A fitted model's guesses for real and hypothetical materials (not calculations).

Formula & Theory & Remark & Result \\
\hline
KTa0.25Nb0.75O3/PbSnO3 interface on SrTiO3(001) & an ML model of a dielectric-dependent hybrid + SOC & this method failed a lab check & valence band offset ΔEv (positive if lower in the second layer) -0.61 eV \\
RuB2/AlGaN2 (10-10) contact & ML-r²SCAN & - & energy per unit interface area 1.93 J/m2 \\